Estimated by a model fitted to DFT

Within ML-estimated r²SCAN+rVV10, Ba3P4(100) with a niobium monoxide (100) overlayer (remark: this method failed a lab check: work of separation) is found to have an ideal work of separation of 2.83 J m⁻².